Machine-learning estimates, not calculations

With ML-estimated r2SCAN+rVV10, we obtain for CaAg(111) on top of LaP(100) (remark: this method failed a lab check: work of separation) a work of separation of 1.1 J/m².
With ML-estimated r2SCAN+rVV10, we obtain for F-43m GaSb(111)A on P63/mmc SrAgP(0001) a work of separation of 1.43 J/m².